ML estimates (not simulated directly):

ML-r2SCAN meta-GGA run on C₇H₅N₃O₆ (P1̄, #2) finished: electron DOS effective mass = 6.9 m0
ML-r2SCAN with HSE06 band edges run on Y₂Au/c-BN(001) stack (remark: this method failed a lab check) finished: Schottky barrier to the valence band = 2.47 eV
ML-r2SCAN meta-GGA run on strontium scandate (P2₁/m, #11) finished: Poisson coefficient = 0.271
ML-r2SCAN meta-GGA run on RuGa4Au (Pmmm) finished: unscreened Drude plasma energy = 5.12 eV